Values estimated by a neural network for possibly hypothetical materials.

With ML-DFT-r2SCAN, we obtain for TaNi₆Pt in I4/mmm a 650 nm reflectance of 64 %.

With ML-r2SCAN+rVV10, we obtain for TiAsTe₄ in C2/m a 650 nm reflectance of 46 %.

With ML-DFT-r2SCAN, we obtain for La₂ZnAl₃ in P6₃/mmc a 650 nm reflectance of 62 %.

With ML-DFT-r2SCAN, we obtain for Ni₁₈Ag₃Sb₁₀Pd₁₂Ru₂ in P3̄m1 a 650 nm reflectance of 57 %.